Machine-learning estimates for real and hypothetical materials (not first-principles results).

* MgNZr4 in C2/c, #15: ML-r²SCAN predicted band gap 0.0 eV
* KYMgCdSeS3 in R3m, N on S's site: an ML model of the study of a defect (r²SCAN+rVV10, against HSE06's band edges, with one trapped carrier's self-interaction removed) (remark: further charges may be stable) defect's formation energy in mid-gap, under the growth that favours it 1.8 eV